Surrogate-model predictions

With ML-estimated r2SCAN+rVV10, we obtain for P4/mmm PdHg(101) on P63/mmc Mo2GaC(10-12) a work of separation of 2.27 J m-2. With ML-estimated r2SCAN+rVV10, we obtain for CsICl2 (10-11) deposited on ScNiBi (110) a work of separation of 2.04 J m-2. Calculations on CoSn2 (101) deposited on tetragonal HfO2 (001) with ML-estimated r2SCAN+rVV10 (remark: this method failed a lab check: work of separation) yield a work of separation of 0.47 J m-2. With ML-estimated r2SCAN+rVV10, we obtain for NdCd (100) deposited on SrCu2O2 (101) (remark: this method failed a lab check: work of separation) a work of separation of 1.99 J m-2. With ML-estimated r2SCAN+rVV10, we obtain for FeCo (110) deposited on TmMg (100) a work of separation of 3.23 J m-2. Calculations on TiSi (110) covered by Sb (0001) with ML-estimated r2SCAN+rVV10 (remark: this method has passed no lab check, and failed one on pairs that react) yield a work of separation of 0.94 J m-2. Calculations on Pm-3m YbIn(110) on F-43m BP(110) with ML-estimated r2SCAN+rVV10 (remark: this method failed a lab check: work of separation) yield a work of separation of 2.02 J m-2. With ML-estimated r2SCAN+rVV10, we obtain for cubic GeTe (110) deposited on ScNiBi (110) a work of separation of 1.66 J m-2. With ML-estimated r2SCAN+rVV10, we obtain for P63/mcm Zr5Ge3(10-10) on Cmce CoGe2(111) a work of separation of 3.23 J m-2. Calculations on V2B3 (010) deposited on PdAs2 (110) with ML-estimated r2SCAN+rVV10 yield a work of separation of 3.39 J m-2. Calculations on NaHoS2 (0001) deposited on KPrTe2 (0001) with ML-estimated r2SCAN+rVV10 yield a work of separation of 0.81 J m-2. With ML-estimated r2SCAN+rVV10, we obtain for TiO (001) deposited on RuAl (110) a work of separation of 3.34 J m-2.